Surrogate-model predictions

Pca21 ZrO2(210) on R-3m BaGeF6(11-20) by ML-r²SCAN+rVV10 => ideal work of separation 0.57 J/m^2
Pm$\bar{3}$m PdCu$_{3}$(100) deposited on Fm$\bar{3}$m ZrB$_{12}$(100) by ML-r²SCAN+rVV10 => ideal work of separation 3.8 J/m^2
Cmcm SrSn(001) deposited on R$\bar{3}$m RbLuO$_{2}$(0001) by ML-r²SCAN+rVV10 (remark: this method failed a lab check: work of separation) => ideal work of separation 0.31 J/m^2
P4$_{2}$/mnm TiO$_{2}$(100) deposited on F$\bar{4}$3m LuNiSb(110) by ML-r²SCAN+rVV10 => ideal work of separation 1.59 J/m^2
Fd$\bar{3}$m YRh$_{2}$(111) deposited on Pm$\bar{3}$m ScRh$_{3}$(100) by ML-r²SCAN+rVV10 => ideal work of separation 4.15 J/m^2
P6$_{3}$/mmc Ti$_{2}$InN(0001) deposited on P$\bar{3}$m1 CaI$_{2}$(0001) by ML-r²SCAN+rVV10 (remark: this method failed a lab check: work of separation) => ideal work of separation 0.32 J/m^2
I$\bar{4}$2m Cu$_{2}$WS$_{4}$(001) deposited on Fm$\bar{3}$m Na$_{2}$S(111) by ML-r²SCAN+rVV10 => ideal work of separation 0.25 J/m^2
Pm$\bar{3}$m LaSn$_{3}$(110) deposited on Pm$\bar{3}$m TaIr$_{3}$(111) by ML-r²SCAN+rVV10 => ideal work of separation 2.87 J/m^2
P63/mmc Os(0001) on Pmn21 Te2SO7(110) by ML-r²SCAN+rVV10 (remark: this method failed a lab check: work of separation) => ideal work of separation 1.38 J/m^2
Pm$\bar{3}$m YB$_{6}$(111) deposited on P6$_{3}$/mmc Hf(0001) by ML-r²SCAN+rVV10 => ideal work of separation 3.8 J/m^2
Pm$\bar{3}$n V$_{3}$Ge(111) deposited on R$\bar{3}$c InF$_{3}$(01$\bar{1}$2) by ML-r²SCAN+rVV10 (remark: this method failed a lab check: work of separation) => ideal work of separation 2.08 J/m^2
Fm-3m VH2(111) on Pm-3m Ni3Si(111) by ML-r²SCAN+rVV10 => ideal work of separation 2.78 J/m^2
Cu(111) on GaPO4(01−12) (berlinite structure) by ML-r²SCAN+rVV10 (remark: this method failed a lab check: a work of adhesion's change between two substrates) => ideal work of separation 0.88 J/m^2
P$\bar{6}$2m TaN(11$\bar{2}$0) deposited on Pnma MgB$_{4}$(101) by ML-r²SCAN+rVV10 (remark: this method failed a lab check: work of separation) => ideal work of separation 2.29 J/m^2
Fd$\bar{3}$m ScNi$_{2}$(110) deposited on P4/mmm CuAu(110) by ML-r²SCAN+rVV10 => ideal work of separation 3.54 J/m^2
Pm$\bar{3}$m BaMoO$_{3}$(100) deposited on Fm$\bar{3}$m HfN(100) by ML-r²SCAN+rVV10 => ideal work of separation 2.42 J/m^2
Pmc2$_{1}$ InGaN$_{2}$(100) [wurtzite (11-20)] deposited on P$\bar{3}$m1 CaZn$_{2}$P$_{2}$(10$\bar{1}$1) by ML-r²SCAN+rVV10 => ideal work of separation 1.5 J/m^2
F$\bar{4}$3m GaP(110) deposited on R$\bar{3}$c LaAlO$_{3}$(11$\bar{2}$0) by ML-r²SCAN+rVV10 => ideal work of separation 1.31 J/m^2
Pbam Y4C5(010) on Pm-3m RuAl(100) by ML-r²SCAN+rVV10 => ideal work of separation 4.25 J/m^2
Pnma ZrGe(001) deposited on Pm$\bar{3}$m PrHg(110) by ML-r²SCAN+rVV10 => ideal work of separation 1.86 J/m^2
P$\bar{3}$m1 Ag$_{2}$F(10$\bar{1}$0) deposited on P$\bar{3}$1m Ta$_{2}$N(11$\bar{2}$$\bar{1}$) by ML-r²SCAN+rVV10 => ideal work of separation 2.59 J/m^2
P42/mnm TaO2(100) on P6/mmm YCu5(0001) by ML-r²SCAN+rVV10 => ideal work of separation 1.99 J/m^2
Im-3m W(100) on Pm-3m CsCl(100) by ML-r²SCAN+rVV10 (remark: this method failed a lab check: work of separation) => ideal work of separation 0.79 J/m^2
P6/mmm NbAu$_{2}$(11$\bar{2}$0) deposited on I4/mcm Mo$_{5}$Si$_{3}$(110) by ML-r²SCAN+rVV10 => ideal work of separation 3.9 J/m^2
P6$_{3}$mc AlN(11$\bar{2}$0) deposited on I4/mmm KAgO(101) by ML-r²SCAN+rVV10 => ideal work of separation 1.06 J/m^2
I4/mcm Ba$_{3}$SiO$_{5}$(001) deposited on I$\bar{4}$2d SiO$_{2}$(100) by ML-r²SCAN+rVV10 => ideal work of separation 1.76 J/m^2
Pa-3 ZnSe2(100) on I4/mmm Rb2CaH4(001) by ML-r²SCAN+rVV10 => ideal work of separation 0.3 J/m^2
P6$_{3}$/mmc PtSb(10$\bar{1}$1) deposited on Fm$\bar{3}$m Pb(111) by ML-r²SCAN+rVV10 => ideal work of separation 1.69 J/m^2
Pnma PdGe(101) deposited on P2$_{1}$/m Ir$_{4}$Si$_{5}$(001) by ML-r²SCAN+rVV10 => ideal work of separation 2.59 J/m^2
P4/mmm MnIr(112) deposited on Pnma Ir$_{2}$Si(010) by ML-r²SCAN+rVV10 => ideal work of separation 4.42 J/m^2
P2$_{1}$/c NdS$_{2}$(100) deposited on P$\bar{3}$m1 La$_{2}$O$_{2}$Se(01$\bar{1}$1) by ML-r²SCAN+rVV10 => ideal work of separation 1.12 J/m^2
P63/mmc Ho(0001) on R-3c Ti2O3(11-20) by ML-r²SCAN+rVV10 => ideal work of separation 2.74 J/m^2